Output of a DFT surrogate for materials that may not exist (not simulated directly).

ML-DFT (r2SCAN) run on Al3Rh (#11) finished: plasma frequency = 4.40 eV
ML-hybrid DFT (HSE06) run on I2La2O7Pa2 (#12) finished: predicted band gap Eg = 2.90 eV
ML-r2SCAN+rVV10 with HSE06 band edges run on Co(0001) in contact with PbF2(110) finished: Schottky barrier to the conduction band = 2.31 eV
ML-r2SCAN+rVV10 with HSE06 band edges run on Fm-3m ZrO2(110) on P42/mnm NiF2(100) finished: valence band offset Ev(ZrO2) − Ev(NiF2) = 0.71 eV
ML-DFT (PBEsol) run on PdZr3 (#121) finished: bulk modulus K = 116 GPa
ML-r2SCAN with HSE06 band edges run on α-Ga2O3(0001)/CoGa3 interface (remark: this method failed a lab check) finished: Schottky barrier to the conduction band = 1.04 eV
ML-r2SCAN+rVV10 run on amorphous Si0.53Zr0.4Ge0.07O2 (remark: a learned potential made the glass) finished: density = 3.52 g/cm³
ML-DFT (r2SCAN) run on GaSnTa4W4 (#160) finished: predicted band gap Eg = 0.00 eV
ML-DFT (r2SCAN) run on Mo solute in hcp Co at 600 K finished: Gibbs energy of GB segregation = -0.25 eV
ML-DFT (r2SCAN) run on Mg2Ni2Zr (#139) finished: predicted band gap Eg = 0.00 eV
ML-hybrid DFT (HSE06) run on C2CaCsO6 (#15) finished: predicted band gap Eg = 0.00 eV
ML-r2SCAN+rVV10 run on Al6S14Sn7Te2(001) slab (#21) finished: ionization potential = 5.40 eV
ML-DFT (r2SCAN) run on Ca3La3Li2Ni8Rh8 (#160), neutral Rh monovacancy (V_Rh), Rh-rich regime finished: formation enthalpy = 0.75 eV
ML-hybrid DFT (HSE06) run on Te2SeO7 (Pmn21), interstitial H (remark: further charges may be stable) finished: ε(0/-) − Ev = 2.42 eV
ML-r2SCAN with HSE06 band edges run on Ir2Si on H-terminated diamond(110) (remark: this method failed a lab check) finished: Schottky barrier to the conduction band = 4.91 eV
ML-r2SCAN+rVV10 with HSE06 band edges run on Ta(110) in contact with zinc blende-type BN(110) finished: Schottky barrier to the conduction band = 3.26 eV